Estimated by a model fitted to DFT

Within ML-predicted r²SCAN+rVV10, I4/mmm In(101) on Pm-3m Ti3InN(110) is found to have an ideal work of separation (W_sep) of 2.8 J m⁻².
Within ML-predicted r²SCAN+rVV10, a CuAl₂(101) (I4/mcm)/CaSnF₆(01-12) (R-3) junction (remark: this method failed a lab check: work of separation) is found to have an ideal work of separation (W_sep) of 0.61 J m⁻².